Surrogate-model predictions for possibly hypothetical materials (not calculations)

## crystalline Nb3ZrN4 gate electrode on ZrO2
ML-r2SCAN results
remark: a learned potential made the glass; this method failed a lab check
effective work function: 3.6 eV